TmSn2In in Fm-3m by ML-DFT-r2SCAN -> interband ε2 (1.5 eV) 34.5
Li2Pb2O3 in I213 by ML-DFT-r2SCAN -> largest longitudinal d 1.7 pC/N